Rough figures, taken from calculations and perturbed at random.

Method: approximate r²SCAN; property: E_form(vacancy); structure: vacancy-assisted diffusion of substitutional nickel on rhodium sites in Rh (elemental rhodium) (Fm-3m, fcc); value: 1.58 eV.
With approximate r²SCAN, the E_form(vacancy) for vacancy-assisted diffusion of substitutional palladium on niobium sites in Nb (columbium) (Im-3m, bcc) is about 2.5 eV.
Estimated E_form(vacancy) for vacancy-assisted diffusion of substitutional indium on tantalum sites in Ta (elemental tantalum) (Im-3m, bcc) (approximate r²SCAN): about 2.83 eV.
The predicted E_form(vacancy) for vacancy-assisted diffusion of substitutional gallium on gold sites in Au (gold) (Fm-3m, fcc), using approximate r²SCAN, is about 0.3 eV.
Approximate r²SCAN puts the E_form(vacancy) for Pt migration by the vacancy mechanism in Rh (Fm-3m, fcc, on Rh's site, paired with a vacancy of Rh) at 2.29 eV.
For Ge migration by the vacancy mechanism in Rh (Fm-3m, fcc, on Rh's site, paired with a vacancy of Rh), approximate r²SCAN gives the E_form(vacancy) as 2.4 eV.
